The numbers that follow are not calculations or measurements: all are machine-learned estimates of what the specified method would give. Some random noise has been added.

In this work, the pair dissociation energy (energy needed to split the neutral pair into isolated neutral defects) for the first-neighbour pair formed by the Na_i defect and a single N atom replacing O in rutile GeO2 at the ML-predicted HSE06 level is 2.1 eV.
For the first-neighbour pair formed by the Se_O substitutional defect and Sc at a site normally held by Al in Al2O3 (C2/m), ML-predicted HSE06 gives the pair binding strength (energy by which the neutral pair lies below its separate neutral constituents) as 0.1 eV.
ML-predicted HSE06 predicts the neutral binding energy (referenced to the two isolated neutral defects, positive if pairing is favoured) for interstitial C directly beside Sr on the Ge sublattice in GeO2 (P3121) to be 4.1 eV.
As for a vacancy left by a missing O atom and one Sc atom in place of a host Si atom side by side in hafnon, HfSiO4, the neutral-pair binding energy (positive when the pair is more stable than its separate neutral parts) with ML-predicted HSE06 comes out at 4.7 eV.
Note on the As monovacancy in zinc-blende GaAs after capturing an extra Sc atom between lattice sites: neutral-pair binding energy (positive when the pair is more stable than its separate neutral parts) with ML-predicted HSE06 is 2.2 eV.
For reference, the ML-predicted HSE06 neutral-state binding energy for rock-salt MgO containing interstitial Ag and substitutional F on the O site as nearest neighbours is 0.5 eV.
With ML-predicted HSE06, the binding energy (cost of moving the two defects far apart, all species neutral) for the nearest-neighbour pair of interstitial Nb and substitutional Ag on the Si site in ZrSiO4 is 9.1 eV.
